{"compound": "tetragonal Se4 Si1 Sn1", "space_group": "P-42c", "system": "T/K = 300", "method": "ML-r2SCAN+rVV10", "phonon thermal conductivity (κph) [W m-1 K-1]": 2.04}